Surrogate-model predictions

With ML-r²SCAN+rVV10, we obtain for the BiOI(001)/KGa3(112) interface a work of interfacial separation of 0.4 J/m². With ML-r²SCAN+rVV10, we obtain for the MoB(001)/Te2SO7(010) interface (remark: this method failed a lab check: work of separation) a work of interfacial separation of 0.7 J/m². With ML-r²SCAN+rVV10, we obtain for Fm-3m SrSe(100) on Fm-3m Li3Sb(110) a work of interfacial separation of 0.7 J/m². With ML-r²SCAN+rVV10, we obtain for the SiSe2(100)/RbAgO(101) interface a work of interfacial separation of 0.3 J/m². With ML-r²SCAN+rVV10, we obtain for the hexagonal C(0001)/Ta3AlC2(0001) interface a work of interfacial separation of 0.9 J/m². Calculations on the Y2BiO2(001)/tetragonal BaTiO3(100) interface with ML-r²SCAN+rVV10 (remark: this method failed a lab check: work of separation) yield a work of interfacial separation of 2.8 J/m². With ML-r²SCAN+rVV10, we obtain for P63/mmc Zn(0001) on C2/m MgV2O6(001) (remark: this method failed a lab check: work of separation) a work of interfacial separation of 0.5 J/m². With ML-r²SCAN+rVV10, we obtain for Imm2 Cu2SnTe3(101) on P-3m1 ZrS2(0001) (remark: this method failed a lab check: work of separation) a work of interfacial separation of 0.4 J/m². Calculations on the Cu(111)/Ti5Si3(0001) interface with ML-r²SCAN+rVV10 yield a work of interfacial separation of 3.2 J/m². With ML-r²SCAN+rVV10, we obtain for Pnnm CrB4(100) on I4/mmm NbPd3(001) a work of interfacial separation of 5.9 J/m². Calculations on the SrMg(100)/LaOF(101) interface with ML-r²SCAN+rVV10 (remark: this method failed a lab check: work of separation) yield a work of interfacial separation of 0.8 J/m². Calculations on the Sb(0001)/Si(111) interface with ML-r²SCAN+rVV10 (remark: this method failed a lab check: work of separation) yield a work of interfacial separation of 1.2 J/m². Calculations on the hexagonal C(0001)/Y5Ge3(0001) interface with ML-r²SCAN+rVV10 yield a work of interfacial separation of 1 J/m². With ML-r²SCAN+rVV10, we obtain for the Ta(100)/Sr2Si(100) interface (remark: this method failed a lab check: work of separation) a work of interfacial separation of 1.5 J/m². Calculations on the Zr5Te4(100)/ZnSnP2(110) interface with ML-r²SCAN+rVV10 (remark: this method failed a lab check: work of separation) yield a work of interfacial separation of 1.2 J/m². Calculations on Fd-3m NdPt2(110) on P63/mmc V2GaC(0001) with ML-r²SCAN+rVV10 yield a work of interfacial separation of 4.1 J/m².